crystal & symmetry & theory & maximum longitudinal piezoelectric voltage coefficient [mV m/N] \\
\hline
PbLaCrMoO6 & No. 7 & ML-r2SCAN+U and HSE06 & 8 \\
C2AsP & No. 115 & ML-r²SCAN & 10 \\
Sr2SnOF6 & No. 9 & ML-r²SCAN & 48 \\
La5YO8(NO3)2 & No. 119 & ML-r²SCAN & 24 \\
Ag4HfS4 & No. 121 & ML-r2SCAN+rVV10 and r2SCAN & 121 \\
AgVP2Se6 & No. 1 & ML-r2SCAN+rVV10 and HSE06 & 25 \\
Lu17MnAl6O36 & P1 & ML-r²SCAN & 24 \\
BiPSeS3 & P1 & ML-r²SCAN & 200 \\
Zn2ScNbO6 & No. 146 & ML-r²SCAN & 35 \\
Cd3InAlO6 & No. 160 & ML-r²SCAN & 53 \\
Cu2CdTiS4 & No. 7 & ML-r2SCAN+rVV10 and r2SCAN & 42 \\
Sr2BiInTe5 & No. 36 & ML-r2SCAN+rVV10 and r2SCAN & 45 \\
AsZrNbO6 & No. 102 & ML-r2SCAN+U and HSE06 & 34 \\
Sr2Ge5N8 & No. 31 & ML-r²SCAN & 11 \\
BeGeAsP & No. 9 & ML-r²SCAN & 13 \\
Al9Ga2BAs8P4 & No. 1 & ML-r²SCAN & 11 \\
Rb4SrV5O15Cl & No. 75 & ML-r²SCAN & 266 \\
SrTiGe3O9 & No. 188 & ML-r²SCAN & 5 \\
yttrium calcium oxyborate & No. 8 & ML-r²SCAN & 74 \\
P13O20 & I23 & ML-r2SCAN and HSE06 & 154 \\
MgMnTe2 & No. 122 & ML-r2SCAN+U and HSE06 & 43 \\
FrClO4 & P3m1 & ML-r²SCAN & 118 \\
Zn3CoSc8O16 & No. 115 & ML-r2SCAN+U and HSE06 & 1 \\
Cd4Cu10Te3O23 & No. 1 & ML-r2SCAN+U and HSE06 & 43 \\
LiNb3O8 & Cm & ML-r²SCAN & 73 \\
Sn13S20 & No. 197 & ML-r2SCAN and HSE06 & 54 \\
Fr4BaSi3O9 & No. 40 & ML-r²SCAN & 29 \\
Ag2Al2SSe3 & No. 5 & ML-r2SCAN+rVV10 and r2SCAN & 96 \\
BaZnTi2O6 & No. 26 & ML-r²SCAN & 119 \\
MnNbO4 & No. 109 & ML-PBEsol+U & 13 \\
CaLaMoTeO6 & P1 & ML-r2SCAN+U and HSE06 & 71 \\
CaGa2As2O7 & No. 155 & ML-r²SCAN & 10 \\